## Ra4P2O (P-43m)
ML-r2SCAN+rVV10 results
predicted least direct gap slope with log volume: -0.43 eV

## PtTiNbO6 (C2)
ML-r2SCAN+U results
predicted least direct gap slope with log volume: 0.12 eV

## FeSr2Ge2O7 (P-421m)
ML-r2SCAN+U results
predicted least direct gap slope with log volume: 0.27 eV

## ZnInAlSSe3 (P1)
ML-r2SCAN+rVV10 results
predicted least direct gap slope with log volume: -2.47 eV

## sinnerite (Cu6As4S9)
ML-r2SCAN results
predicted least direct gap slope with log volume: -0.22 eV

## Li3VO4 (lithium orthovanadate) (I-42m)
ML-r2SCAN results
predicted least direct gap slope with log volume: -0.91 eV

## GaScTeO6 (P-31c)
ML-r2SCAN results
predicted least direct gap slope with log volume: -5.57 eV

## PtNaO2 (P2/m)
ML-r2SCAN results
predicted least direct gap slope with log volume: -1.05 eV

## Bi2Co2TiMg (I-42d)
ML-r2SCAN results
predicted least direct gap slope with log volume: -1.14 eV

## InPS (Pbca)
ML-r2SCAN results
predicted least direct gap slope with log volume: -0.41 eV

## CrFe3Te4S12O4 (Imm2)
ML-r2SCAN+U results
predicted least direct gap slope with log volume: 0.95 eV

## Ag2NiF8 (P21/c)
ML-r2SCAN+U+rVV10 results
predicted least direct gap slope with log volume: 1.56 eV

## RbMnCl3 (rubidium manganese trichloride) (P21/m)
ML-r2SCAN+rVV10 results
predicted least direct gap slope with log volume: 0.97 eV

## Pb12Zn4Ca14O35 (F23)
ML-r2SCAN results
predicted least direct gap slope with log volume: 0.69 eV

## GaCuLa3S7 (P63)
ML-r2SCAN results
predicted least direct gap slope with log volume: 0.87 eV

## LaAgSe2 (R-3m)
ML-r2SCAN results
predicted least direct gap slope with log volume: 1.85 eV